film of MgGeN2(010) on Gd2O3(110) by ML-r2SCAN+rVV10 with HSE06 band edges (remark: 4f levels left out) => VBO (MgGeN2 − Gd2O3) 1.1 eV
F-43m YPtSb(110) on P63/mmc MoSe2(0001) by ML-r2SCAN+rVV10 with HSE06 band edges => VBO (YPtSb − MoSe2) 1.2 eV
film of AlNbO4(20-1) on AgCuS(010) by ML-r2SCAN+rVV10 with HSE06 band edges => VBO (AlNbO4 − AgCuS) -1.3 eV
film of BaZnF4(010) on Ba3W2O9(01-12) by ML-r2SCAN+rVV10 with HSE06 band edges => VBO (BaZnF4 − Ba3W2O9) -2.0 eV
film of LiAlGe(110) on Cu2ZnSnSe4(100) by ML-r2SCAN+rVV10 with HSE06 band edges => VBO (LiAlGe − Cu2ZnSnSe4) 0.8 eV
film of MgBr2(0001) on MgAl2O4(111), coincidence cell 2 by ML-r2SCAN+rVV10 with HSE06 band edges => VBO (MgBr2 − MgAl2O4) -2.6 eV
film of MnTe(0001) on Sr2NI(11-20), coincidence cell 2 by ML-r2SCAN+rVV10 with HSE06 band edges => VBO (MnTe − Sr2NI) 0.0 eV
film of RbH(100) on HoNiSb(110) by ML-r2SCAN+rVV10 with HSE06 band edges (remark: 4f levels left out) => VBO (RbH − HoNiSb) -3.2 eV